All values below are estimates from a machine-learned model of what the named method would give, not calculations or measurements. Some random noise has been added.

Note that the surrogate r2SCAN work of separation (relaxed, with the impurity staying on whichever surface gives the lower energy) for the Al3Sc(111)-on-delafossite-type PtCoO2(01-12) interface carrying C at an areal density of 7.4 nm^-2 (remark: not checked against measurements) is about 1.21 J/m2.
Surrogate r2SCAN | the interface between In(101) and wurtzite-type ZnO(10-10) containing 4.3 atoms/nm² of O (remark: not checked against measurements) | relaxed separation work | 1.3 J/m2
Note on the Pd(001)/CaO(001) (rock salt structure) boundary decorated with B at a coverage of 1/4 ML (remark: this method failed a lab check: a work of adhesion's change between two substrates): impurity-modified work of separation with surrogate r2SCAN+rVV10 is 1.49 J/m2.
For the CoAl(110)/TaN(11-20) (ε-TaN structure) boundary decorated with B at 3.8 atoms per nm² (remark: not checked against measurements), the relaxed film-substrate work of separation expected from surrogate r2SCAN is 1.8 J/m2.
Evaluating the work of separation (relaxed, with the impurity staying on whichever surface gives the lower energy) for Ce(001) in contact with Ta2C(01-11) (anti-CdI2 structure) across an interface containing Zr at 4.8 atoms per nm² (remark: this method has passed no lab check, and failed one on pairs that react) with surrogate r2SCAN+rVV10 gives 3.1 J/m².
In the surrogate r2SCAN description of the Ta(110)-on-Ti-ended 211 MAX-type Ti2AlN(0001) interface carrying 7.8e14 H atoms per square centimetre (remark: not checked against measurements), the work of separation (relaxed separated slabs minus the joined interface, per unit area, with the impurity on its preferred side) is about 3.42 J/m².
In surrogate r2SCAN+rVV10, the relaxed work of separation associated with In(101) bonded to La-ended X1 oxyorthosilicate-type La2SiO5(010) with Mg impurities at 8.9e14 cm⁻² in between (remark: this method failed a lab check: a work of adhesion's change between two substrates) is about 1.3 J/m².
According to surrogate r2SCAN, the separation energy per unit area (after relaxation, impurity kept on the side that minimizes the energy) for Ru(0001) bonded to B-ended ScB2(11-21) (aluminium diboride structure) with Mn at a coverage of 1/3 ML in between (remark: not checked against measurements) equals 4.1 J/m².
Surrogate r2SCAN+rVV10 | an interface holding H at a dose of 1.3e15 cm^-2 between TiN(001) and MnP-type PtSi(111) (remark: this method has passed no lab check, and failed one on pairs that react) | separation energy per unit area (after relaxation, impurity kept on the side that minimizes the energy) | about 0.3 J/m2
The predicted relaxed separation energy per unit area for Cu(001) on rock salt-type TiN(001) with F at an areal density of 3.7 nm^-2 where the two meet (remark: this method has passed no lab check, and failed one on pairs that react), using surrogate r2SCAN+rVV10, is 1.12 J/m2.
For the interface between Pd(111) and PtCoO2(11-20) (delafossite structure) containing a sheet density of 6.1e14 C atoms per cm² (remark: this method has passed no lab check, and failed one on pairs that react), the relaxed separation work expected from surrogate r2SCAN+rVV10 is 2.4 J/m².
We report the surrogate r2SCAN work of separation (relaxed, with the impurity staying on whichever surface gives the lower energy) for the Ti(0001)/paratellurite-type TeO2(101) interface after the addition of 4.6 atoms of F per square nanometre (remark: not checked against measurements) as about 4.6 J/m².
Surrogate r2SCAN predicts the work of separation after relaxation for CuAu(101) bonded to TiSi(210) (FeB structure) with O at a coverage of 0.59 ML in between (remark: not checked against measurements) to be 0.3 J/m².
The entry for Mo2N(001) (anti-anatase structure) coated with CuPd(110), with Cl at an areal density of 5.5 nm^-2 at the boundary (remark: not checked against measurements) records the surrogate r2SCAN relaxed interfacial work of separation as 0.3 J/m².
Going by surrogate r2SCAN, the relaxed work of separation for the Zn(0001)-on-rutile-type SiO2(100) interface carrying F impurities at 7.2e14 cm⁻² (remark: not checked against measurements) should be 0.7 J/m2.
Within the surrogate r2SCAN+rVV10 approximation, the relaxed work of separation (impurity left on the energetically preferred surface) for the Tl(0001)/Zr-ended Zr2SnC(0001) (211 MAX structure) interface after the addition of H at a dose of 1.0e15 cm^-2 (remark: this method has passed no lab check, and failed one on pairs that react) takes the value about 0.49 J/m².
If you need the interfacial work of separation for a layer of TiAl(101) on a substrate of CaO(001) (rock salt structure) with B at an areal density of 10.2 nm^-2 sandwiched between them (remark: not checked against measurements), surrogate r2SCAN gives 0.77 J/m².
